Estimated by a model fitted to DFT

[estimated r²SCAN+rVV10] F-43m ZnSe(111)A/F-43m GaP(111)A interface: work of separation = 1.03 J/m²
[estimated r²SCAN+rVV10] Pnma ZrPtGe(100)/P4/nmm BiOI(001) interface (remark: this method failed a lab check: work of separation): work of separation = 1.16 J/m²
[estimated r²SCAN+rVV10] I4/mmm VNi3(001)/Fd-3m MgSc2S4(100) interface (remark: this method failed a lab check: work of separation): work of separation = 1.9 J/m²
[estimated r²SCAN+rVV10] I4/mmm SrGa4(112)/Pnma ZrPtGe(100) interface: work of separation = 2.57 J/m²
[estimated r²SCAN+rVV10] Pnma Cr3C(001)/P6222 NbGe2(10-10) interface: work of separation = 5.03 J/m²
[estimated r²SCAN+rVV10] Pm-3m SrTl(110) on P42/mnm TaO2(110): work of separation = 1.53 J/m²
[estimated r²SCAN+rVV10] P-3m1 PtS2(0001)/Fm-3m MgS(100) interface: work of separation = 0.32 J/m²
[estimated r²SCAN+rVV10] P3121 BiPO4(10-10)/P42/nmc HfO2(101) interface: work of separation = 1.35 J/m²
[estimated r²SCAN+rVV10] Pbcn V2C(110)/P4/nmm HfSiS(001) interface: work of separation = 2.43 J/m²
[estimated r²SCAN+rVV10] Fm-3m CaSe(100)/Immm Na2PtO2(010) interface: work of separation = 0.68 J/m²
[estimated r²SCAN+rVV10] P63/mmc MnAs(10-10) on P4/nmm Ta2Se(001): work of separation = 0.38 J/m²
[estimated r²SCAN+rVV10] P42/mnm CoF2(110)/Fddd BaAu2P4(001) interface: work of separation = 0.76 J/m²
[estimated r²SCAN+rVV10] Pnma YAlO3(001)/Pnma CaTiO3(001) interface: work of separation = 3.37 J/m²
[estimated r²SCAN+rVV10] Fd-3m LaRu2(111) on P6/mmm ZrB2(0001): work of separation = 4.76 J/m²
[estimated r²SCAN+rVV10] Im-3m Nb(100)/Aea2 Si2CN4(100) interface (remark: this method failed a lab check: work of separation): work of separation = 2.5 J/m²
[estimated r²SCAN+rVV10] Pm-3m KMgF3(110)/Fm-3m BaO(100) interface: work of separation = 0.4 J/m²
[estimated r²SCAN+rVV10] Fm-3m Al(110)/Pm-3m LuPd(110) interface: work of separation = 2.45 J/m²
[estimated r²SCAN+rVV10] Pm-3m PbTiO3(100)/P4/nmm AgLaOS(102) interface: work of separation = 1.57 J/m²
[estimated r²SCAN+rVV10] Pm-3m YZn(111)/Fm-3m Au(111) interface: work of separation = 3.35 J/m²
[estimated r²SCAN+rVV10] P4/nmm InBi(102)/P63/mmc Zr(0001) interface: work of separation = 2.28 J/m²
[estimated r²SCAN+rVV10] Pm-3m MgPd(110) on Ibam SiSe2(110) (remark: this method failed a lab check: work of separation): work of separation = 0.46 J/m²
[estimated r²SCAN+rVV10] R-3m PdCoO2(0001)/P42/m La2Pd2O5(110) interface (remark: this method failed a lab check: work of separation): work of separation = 2.2 J/m²
[estimated r²SCAN+rVV10] Fm-3m YSe(100) on Cmcm Y3Ge4(001): work of separation = 1.19 J/m²
[estimated r²SCAN+rVV10] Ir(001) on MoB(112) (α-MoB structure) (remark: this method has passed no lab check, and failed one on pairs that react): work of separation = 5.31 J/m²
[estimated r²SCAN+rVV10] I4/mmm MoSi2(101) on P63/mmc Tc(10-10): work of separation = 4.75 J/m²
[estimated r²SCAN+rVV10] P63/mmc La(0001)/I4/mmm SrGa4(101) interface: work of separation = 2.71 J/m²
[estimated r²SCAN+rVV10] P4/mmm BaNb4O6(001)/P4/mmm NbRu(101) interface: work of separation = 2.73 J/m²
[estimated r²SCAN+rVV10] Fm-3m Ba2MgWO6(100)/I-4 Cu2ZnSnSe4(100) interface: work of separation = 0.59 J/m²
[estimated r²SCAN+rVV10] Pnnm CuSe2(101) on I41/amd HfSiO4(110) (remark: this method failed a lab check: work of separation): work of separation = 0.28 J/m²
[estimated r²SCAN+rVV10] P-6m2 MoP(10-10)/Ia-3 AgSbF6(100) interface (remark: this method failed a lab check: work of separation): work of separation = 0.91 J/m²
[estimated r²SCAN+rVV10] P63mc GaN(10-10)/F-43m BeS(110) interface: work of separation = 0.93 J/m²
[estimated r²SCAN+rVV10] C2/m TaSb2(001) on Fm-3m K2S(111) (remark: this method failed a lab check: work of separation): work of separation = 0.42 J/m²